At the ML-r2SCAN+rVV10 level, orthorhombic MgMn4Sn4Te6Se7 in Imm2 shows an energy of formation of -0.55 eV/atom.

According to ML-r2SCAN with HSE06 band edges, substitutional Ni on the Zn site in rhombohedral Zn3ScN3 in R3m (defect formation energy minimized over growth conditions) (remark: further charges may be stable) has a formation energy with Fermi level in mid gap of 1.30 eV.

According to ML-DFT-r2SCAN, the tetragonal UHfN2(210) surface in P4/mmm has a surface energy of 1.98 J/m2.

At the ML-DFT-HSE06 level, the monoclinic NaH2AsO4·H2O(10-1) surface in P21/m (from the bulk band edges) shows an ionization energy of 8.61 eV.

According to ML-DFT-r2SCAN, the monoclinic CoPdPt3(40-1) surface in C2/m has a work function of 5.26 eV.

At the ML-DFT-r2SCAN level, a-Ti0.52In0.48O1.76 (remark: a learned potential made the glass) shows a static dielectric constant of 22.9.

According to ML-r2SCAN+rVV10, 1L arsenene supported on PtTe has a unrelaxed work of separation of 0.32 J/m².

At the ML-DFT-PBEsol level, cubic ScIr2Ge in Fm-3m shows a phonon-limited resistivity at 300 K of 38.8 μΩ cm.

According to ML-HSE06+SOC, the In0.5625Ga0.4375As0.0625Sb0.9375/InAlAs (In fraction 0.25) heterojunction (substrate: InP(001)) (remark: this method failed a lab check) has a hole barrier from the first layer into the second of 1.33 eV.

According to ML-r2SCAN with HSE06's shift, amorphous Nb56Mg36Si8 oxide (remark: a learned potential made the glass; this method failed a lab check) has a predicted Tauc gap of 4.40 eV.

At the ML-r2SCAN+rVV10 level, bilayer Cu2AgS4 (remark: this method failed a lab check) shows a work of separation of 0.446 J/m².

At the ML-DFT-r2SCAN level, tetragonal Nb10Zn5Ga2Ag3 in P-4 shows a predicted band gap of 0.00 eV.

At the ML-DFT-r2SCAN level, orthorhombic Nb6ZrBi in Pmma shows an energy of formation of -0.02 eV/atom.

According to ML-r2SCAN+rVV10, orthorhombic Cs2TePdSeCl8 in Cmce has a mean electron mass of 1.24 m_e.

According to ML-r2SCAN with HSE06 band edges, α-FeSi2 on GaN(10-10) (remark: this method failed a lab check) has an electron barrier of 0.68 eV.

According to ML-HSE06+SOC, the InAlN (In fraction 0.0625)/GaN heterojunction (substrate: In0.1875Ga0.8125N(0001)) (remark: this method failed a lab check) has a hole barrier from the first layer into the second of -0.43 eV.

According to ML-r2SCAN+rVV10, Pnma LaCrO3(100) on Pbam Pb3O4(100) (remark: this method failed a lab check) has a work of separation of 1.48 J/m².

At the ML-r2SCAN with HSE06 band edges level, a Ca2In contact to CdS(10-10) (remark: this method failed a lab check) shows an electron barrier of -0.23 eV.

At the ML-r2SCAN+rVV10 level, orthorhombic KBe6CdBiTe6Se3 in Cmcm shows a hole mass of 0.53 m_e.

According to ML-DFT-HSE06, tetragonal Sr8Bi5Sb7Te2 in I-4 has a predicted band gap of 0.39 eV.

According to an ML model of a dielectric-dependent hybrid+SOC, the K0.5Na0.5Nb0.75Sb0.25O3/CaHfO3 heterojunction (substrate: SrZrO3(001)) (remark: this method failed a lab check) has a hole barrier from the first layer into the second of 0.48 eV.

According to ML-r2SCAN+rVV10 with HSE06 band edges, the orthorhombic MoO3(100)/monoclinic Ga2O3(100) heterojunction has a valence offset (film less substrate) of -1.70 eV.

According to ML-DFT-r2SCAN, LaY3SnSb3 in Pm-3m has a plasma frequency of 3.08 eV.

According to ML-DFT-r2SCAN, a dilute Cr impurity in cubic Ta in Im-3m has a heat of solution from its element of 0.47 eV.

At the ML-r2SCAN+rVV10 level, a-Sn0.84Zn0.16O1.84 (remark: a learned potential made the glass) shows a Young's modulus of 125 GPa.

According to ML-DFT-r2SCAN, tetragonal Ag6TaVS8 in P-4m2 (remark: without LO-TO splitting) has a top optical phonon of 410 cm-1.

According to an ML model of the study of adsorption in HSE06+D4 (starting from r2SCAN's structures), the monoclinic AlCu7Ni7W(001) surface in Cm has an adsorption energy of NH3 by HSE06+D4 of -1.18 eV.

According to ML-r2SCAN and r2SCAN+rVV10, tetragonal K2ZnSnTe4 in I-42m has a static permittivity of 10.4.

According to ML-rev-vdW-DF2, Cs4Ca12SiGe3As4 in P4/nmm has an energy of formation of -0.78 eV/atom.

At the ML-r2SCAN+rVV10 level, 1L PtSe2 supported on Ti(11-20) shows a unrelaxed work of separation of 5.71 J/m².

According to ML-DFT-HSE06, tetragonal BePdW2O8 in P42/m has a static permittivity of 6.14.

At the ML-DFT-r2SCAN level, rhombohedral Y6Nb3In5Ni6Sn4 in R-3m shows a bulk modulus of 101 GPa.